Estimated by a model fitted to DFT

{"formula": "monoclinic ZrO₂", "case": "Ni interstitial paired with F on the O site", "xc": "ML-estimated HSE06 hybrid DFT", "binding energy (positive if they attract) (F_O(0) + Ni_i(-1) → F_O–Ni_i(-1)) [eV]": 0.65}
{"formula": "wurtzite AlN", "sg": "P6₃mc, #186", "case": "La on the Al site paired with As on the N site", "xc": "ML-estimated HSE06 hybrid DFT", "binding energy (positive if they attract) (between neutral defects) [eV]": -0.07}